# Predictions of a model fitted to DFT (not simulated directly)

Sr7HfN6 [Pbcn] by ML-HSEsol -> energy of formation -0.88 eV per atom
amorphous Si67H20N9C4 at 2.254 g/cm³ by ML-r2SCAN+rVV10 (remark: a learned potential made the glass) -> Young's modulus 102 GPa
SrCu₂O₃ [Pmmn], (001) face by ML-DFT-r2SCAN -> surface energy 0.70 J/m²
BaErCuSe₃ [Cmcm], point defect Hᵢ by ML-DFT-HSE06 (remark: further charges may be stable; 4f levels left out) -> transition level above valence band (0/-1) 1.24 eV